Surrogate-model predictions

Compound  Theory  Remark  Result
tetragonal LuPO4(100)/zircon-type ZrSiO4(100)  ML-r2SCAN+rVV10  -  work of separation per unit area 2.28 J m⁻²
fcc Al(111)/cubic BaSnO3(100)  ML-r2SCAN+rVV10  this method failed a lab check: work of separation  work of separation per unit area 2.03 J m⁻²
tetragonal Ta2Ni(211)/cubic ZrRu(110)  ML-r2SCAN+rVV10  -  work of separation per unit area 4.55 J m⁻²
Cu(001)/LiYF4(101)  ML-r2SCAN+rVV10  this method failed a lab check: a work of adhesion's change between two substrates  interface separation energy 0.48 J m⁻²
cubic ScPd3(100)/hexagonal Zn(0001)  ML-r2SCAN+rVV10  -  work of separation per unit area 3.01 J m⁻²
tetragonal Hf3Ge(100)/hexagonal Hf(0001)  ML-r2SCAN+rVV10  -  work of separation per unit area 3.64 J m⁻²
α-Ti2Se(110)/bcc Nb(110)  ML-r2SCAN+rVV10  -  work of separation per unit area 3.49 J m⁻²
L12 ScRh3(110)/MAX-phase Ti2GaN(0001)  ML-r2SCAN+rVV10  -  work of separation per unit area 5.33 J m⁻²
hexagonal TaSi2(0001)/pyrite-type PdSb2(111)  ML-r2SCAN+rVV10  -  work of separation per unit area 3.01 J m⁻²
tetragonal TiAl(001)/cubic MnO(100)  ML-r2SCAN+rVV10  this method failed a lab check: work of separation  work of separation per unit area 2.93 J m⁻²
δ-NbN(100)/rock-salt NdSb(100)  ML-r2SCAN+rVV10  -  work of separation per unit area 1.47 J m⁻²
bcc K(100)/orthorhombic ZrGe2(021)  ML-r2SCAN+rVV10  -  work of separation per unit area 1.05 J m⁻²
C49 ZrSi2(021)/fcc Pt(100)  ML-r2SCAN+rVV10  -  work of separation per unit area 4.89 J m⁻²
hexagonal Pt2B(0001)/trigonal Ti3O(0001)  ML-r2SCAN+rVV10  -  work of separation per unit area 5.96 J m⁻²
Pm-3m ScPd3(111) on Pm-3m TmIn3(111)  ML-r2SCAN+rVV10  -  work of separation per unit area 2.73 J m⁻²
Ru(0001)/YB-terminated YB2(11−21)  ML-r2SCAN+rVV10  this method has passed no lab check, and failed one on pairs that react  interface separation energy 4.39 J m⁻²
C15 NdPt2(100)/cubic ZrMo2(100)  ML-r2SCAN+rVV10  -  work of separation per unit area 4.88 J m⁻²
P63/m Nb3Se4(10-10) on P-6m2 InSe(0001)  ML-r2SCAN+rVV10  this method failed a lab check: work of separation  work of separation per unit area 0.64 J m⁻²
matlockite-type PbBrF(001)/tetragonal YPO4(110)  ML-r2SCAN+rVV10  -  work of separation per unit area 0.32 J m⁻²
tetragonal FePt(100)/orthorhombic Sr2PdO3(001)  ML-r2SCAN+rVV10  this method failed a lab check: work of separation  work of separation per unit area 1.19 J m⁻²
trigonal La2O3(0001)/cubic Ge(110)  ML-r2SCAN+rVV10  -  work of separation per unit area 1.08 J m⁻²
ZrSi2-type HfGe2(021)/hexagonal CaAgAs(10-10)  ML-r2SCAN+rVV10  this method failed a lab check: work of separation  work of separation per unit area 1.62 J m⁻²
Pm-3m HoRh(110) on R-3m CaCN2(11-20)  ML-r2SCAN+rVV10  this method failed a lab check: work of separation  work of separation per unit area 1.05 J m⁻²
hexagonal Re(0001)/TiO2(101) [P42/mnm]  ML-r2SCAN+rVV10  this method failed a lab check: work of separation  work of separation per unit area 1.91 J m⁻²